Machine-learning estimates, not calculations

surrogate r²SCAN+rVV10 run on bismuth sulfide (100) with a platinum manganese (110) overlayer (remark: this method failed a lab check: work of separation) finished: ideal work of separation = 1.43 J m-2
surrogate r²SCAN+rVV10 run on TiRu(111) with a ZrMo2(110) overlayer finished: ideal work of separation = 5.23 J m-2
surrogate r²SCAN+rVV10 run on I4/mcm Fe2B(101) on Pm-3m YPt3(100) finished: ideal work of separation = 4 J m-2
surrogate r²SCAN+rVV10 run on NdHg(111) with an indium(001) overlayer finished: ideal work of separation = 1.72 J m-2